All results below come from a machine-learned surrogate that estimates what the named method would give; none is a calculation or measurement. Some random noise has been added.

Our ML-predicted r2SCAN estimate of the segregation energy (negative when the best interface site is more stable than a site inside the semiconductor) for one Nb atom in an interstitial position located at the Si(001)/amorphous TiO2 boundary (remark: an idealized interface; a learned potential made the glass) is -0.3 eV.
What does ML-predicted r2SCAN give for the segregation energy per dopant atom of an interface between Pt2Ge and Si(111) containing an interstitial Fe atom (remark: an idealized interface)? -1.8 eV.
ML-predicted r2SCAN segregation energy (best interface site versus semiconductor bulk, negative values favour pile-up) for the C interstitial where amorphous Al2O3 meets Si3Ge(001) (remark: an idealized interface; a learned potential made the glass): about -3.5 eV.
For IrGa (relaxed from COD 1523837) on Si(111) with Te substituting for Si at the interface (remark: an idealized interface), the ML-predicted r2SCAN segregation energy (best interface site versus semiconductor bulk, negative values favour pile-up) is about -2.12 eV.
Result for Mg occupying one Si site in the interfacial region of Nb3In/Si(111) (remark: an idealized interface), ML-predicted r2SCAN level, segregation energy (energy change on moving the dopant from inside the semiconductor to its most stable interface site): -3.43 eV.
In the ML-predicted r2SCAN description of Cr at an interstitial site at an interface site in the PdIn/Ge(001) stack (remark: an idealized interface), the interface segregation energy (referenced to the dopant inside the semiconductor, negative if the best interface site attracts it) is -2.1 eV.
At the ML-predicted r2SCAN level, the interface segregation energy for a single C atom replacing Ge at an interface site in the Ni2Ge/Ge(001) stack (remark: an idealized interface) is -1.0 eV.
ML-predicted r2SCAN predicts the bulk-to-interface segregation energy for Ir2Si on Ge(001) with substitutional S on the Ge site at the interface (remark: an idealized interface) to be -2.1 eV.
